crystal; symmetry; case; theory; result
ScHf2N; R3m; (11-20) surface; an ML model of the study of adsorption in HSE06+D4 (starting from r2SCAN's structures); ΔE_ads(CO) at the HSE06-D4 level -3.79 eV
LiSr2Zn2As3(10-12) slab; P6_3/mmc, No. 194; -; an ML model of the study of adsorption in HSE06+D4 (starting from r2SCAN+rVV10's structures); energy of adsorption of sulfur from D4-corrected HSE06 -1.06 eV
TlP4O6(001) slab; P4/mmm, No. 123; -; ML-DFT (r2SCAN); S adsorption energy (r2SCAN) 0.41 eV
NbCo7P24(01-12) slab; R-3, No. 148; -; an ML model of the study of adsorption in HSE06+D4 (starting from r2SCAN's structures); energy of adsorption of hydrogen from D4-corrected HSE06 -0.70 eV
RbLi6OsO6(01-12) slab; R-3m, No. 166; -; ML-DFT (r2SCAN); DFT-r2SCAN H2O adsorption energy -0.94 eV
SrNi2O4(130) slab; Cmcm, No. 63; -; an ML model of the study of adsorption in HSE06 (starting from r2SCAN's structures); energy of adsorption of OH from the Heyd–Scuseria–Ernzerhof (HSE06) functional 0.98 eV
Co10Pd3Si30(0001) slab; R-3m, No. 166; -; ML-DFT (r2SCAN); H adsorption energy (r2SCAN) -0.42 eV
TaFeNiAl(110) slab; F-43m, No. 216; -; an ML model of the study of adsorption in HSE06 (starting from r2SCAN+rVV10's structures); HSE06 adsorption energy of O -1.98 eV
TiGe2C2(100) slab; Immm, No. 71; -; ML-RPBE; RPBE Ead(CO) -0.60 eV
NbTeSe; P63mc; (11-20) surface; ML-RPBE; RPBE Ead(OH) -0.75 eV
Mg14Pa7Ga5Sn10(001) slab; P-4m2, No. 115; -; an ML model of the study of adsorption in HSE06 (starting from r2SCAN's structures); energy of adsorption of CO from the Heyd–Scuseria–Ernzerhof (HSE06) functional -0.77 eV
Fe2Ir3Pd6Pt(10-12) slab; P-3m1, No. 164; -; ML-RPBE; RPBE Ead(CH3) 0.66 eV
RuCo5; P-3m1; (0001) surface; ML-RPBE; RPBE ΔE_ads(*N) -0.35 eV
Ti4Cr4Si7(100) slab; I4/mmm, No. 139; -; ML-RPBE; RPBE ΔE_ads(*O) -2.42 eV
TiV3; P4/nmm; (001) surface; ML-RPBE; RPBE Ead(OH) -1.66 eV
Zr6CuAu2(115) slab; Fmmm, No. 69; -; an ML model of the study of adsorption in HSE06+D4 (starting from r2SCAN's structures); energy of adsorption of hydrogen from D4-corrected HSE06 -1.30 eV
ZrMn3As4(10-10) slab; P3m1, No. 156; -; ML-RPBE; RPBE Ead(H2O) -0.57 eV
Ca2SiO4; C2/m; (10-1) surface; an ML model of the study of adsorption in HSE06+D4 (starting from r2SCAN's structures); energy of adsorption of hydrogen from D4-corrected HSE06 1.54 eV
Rh4Ge(01-15) slab; R-3m, No. 166; -; ML-RPBE; RPBE ΔE_ads(*O) 0.54 eV
FeTa2S6(001) slab; Cm, No. 8; -; an ML model of the study of adsorption in HSE06+D4 (starting from r2SCAN+rVV10's structures); ΔE_ads(CO) at the HSE06-D4 level -0.37 eV
Sc6Zn8Cu3Au4(001) slab; Cmcm, No. 63; -; ML-DFT (r2SCAN); DFT-r2SCAN CO adsorption energy -1.75 eV
Tc3Ru; Pm-3m; (110) surface; an ML model of the study of adsorption in HSE06 (starting from r2SCAN's structures); HSE06 adsorption energy of H -0.81 eV
NbNi6Ga(110) slab; Pm-3m, No. 221; -; ML-RPBE; RPBE Ead(OOH) 2.52 eV
Re3IrN(10-10) slab; P6_3mc, No. 186; -; ML-RPBE; RPBE ΔE_ads(*O) -0.76 eV